Approximate values: calculated results with some random noise added.

Property: electron barrier from the first layer into the second; system: Ca0.5Pb0.5SnO3/SrZrO3 on PrScO3(001) (remark: this method failed a lab check: barrier for electrons); approximate dielectric-dependent hybrid + SOC value: about 1.25 eV.
With approximate r2SCAN+rVV10 with HSE06 band edges, the electron barrier from the lower sheet into the upper for the 2D heterostructure MgAl2Se4/WS2 is 0.7 eV.
The unrelaxed work of separation obtained with approximate r2SCAN+rVV10 for the NiSi2(111)/monolayer SnS contact is 0.79 J/m².
Density functional theory with approximate r2SCAN+rVV10 with HSE06 band edges puts the electron barrier from the lower sheet into the upper for the 2D heterostructure PtS2/WSeTe at -0.69 eV.
Method: approximate r2SCAN meta-GGA; property: segregation energy at the deepest site; structure: tungsten containing dissolved chlorine at 600 kelvin; value: -3.27 eV.
The short answer is that the approximate r2SCAN meta-GGA transition level above valence band (0/-2) for Al on Si's site next to P on Si's site in ZrSiO4 (I41/amd) is about 4.6 eV.
The approximate HSE06 hybrid DFT data give the migration barrier (in all three dimensions) for Hf migration by the interstitial mechanism in ZnS (F-43m, zinc-blende, charge +2) as about 0.7 eV.
Estimated migration barrier (in all three dimensions) for sulfur diffusing interstitially in germanium (Fd-3m, diamond-cubic, net charge 0) (approximate HSE06 hybrid DFT): 1.6 eV.
For the Si_Hf–Si_Hf complex in ordered Hf0.5Zr0.5O2 (Pc, ordered mixed crystal) (remark: the host may rearrange around Si_Hf–Si_Hf(+2)), the binding energy (positive if they attract) (Si_Hf(+1) + Si_Hf(+1) → Si_Hf–Si_Hf(+2)) expected from approximate HSE06 hybrid DFT is 0.72 eV.
Next is the H_i–C_Si complex in α-quartz silica, where approximate PBE0 puts the binding energy (positive if they attract) (C_Si(0) + H_i(+1) → C_Si–H_i(+1)) at about 1.01 eV.
The value we adopt for the approximate r2SCAN meta-GGA segregation energy (from the interior of In0.5Al0.5P) of Bi incorporated on the P sublattice at the In0.5Al0.5P-on-In0.5Ga0.5P(001) interface (impurity sheet density 1.55×10¹⁴ cm⁻²) is about -0.24 eV.
If you need the segregation energy (from the interior of Si) for the Si0.5Ge0.5/Si(110) heterojunction with Be on an interfacial Ge or Si site (impurity sheet density 1.19×10¹⁴ cm⁻²) (remark: the alloy is an ordered stand-in), approximate r2SCAN meta-GGA gives about -0.5 eV.
Density functional theory with approximate r2SCAN meta-GGA puts the vacancy formation energy for Ni migration by the vacancy mechanism in Au (Fm-3m, fcc, on Au's site, paired with a vacancy of Au) (remark: 2 of the search's elastic bands or relaxations gave no result, which could hide a lower path) at about 0.7 eV.
